Machine-learning estimates, not calculations

With ML-predicted DFT-HSE06, we obtain for a pair made of a substitutional Ag atom and a Mn interstitial defect in diamond cubic Si an association energy (neutral defects, positive if bound) of 2.03 eV.
Calculations on a pair made of a C substitutional on Hf and a F interstitial defect in monoclinic HfO$_{2}$ (P2$_{1}$/c, No. 14) with ML-predicted DFT-HSE06 yield an association energy (($\mathrm{C_{Hf}}$-$\mathrm{F_{i}}$)$^{-}$ from $\mathrm{C_{Hf}}^{0}$ + $\mathrm{F_{i}}^{-}$, positive if bound) of 1.11 eV.
With surrogate DFT-HSE06, we obtain for a pair made of a Cl substitutional on C and a Ni substitutional on Si in 4H-SiC (P6$_{3}$mc, No. 186) an association energy (($\mathrm{Cl_{C}}$-$\mathrm{Ni_{Si}}$)$^{0}$ from $\mathrm{Cl_{C}}^{2+}$ + $\mathrm{Ni_{Si}}^{2-}$, positive if bound) of 3.36 eV.
With ML-DFT-HSE06, we obtain for a pair made of a Mg substitutional on Zr and a C interstitial defect in baddeleyite (ZrO$_{2}$) an association energy (($\mathrm{Mg_{Zr}}$-$\mathrm{C_{i}}$)$^{2+}$ from $\mathrm{Mg_{Zr}}^{2-}$ + $\mathrm{C_{i}}^{4+}$, positive if bound) of 3.07 eV.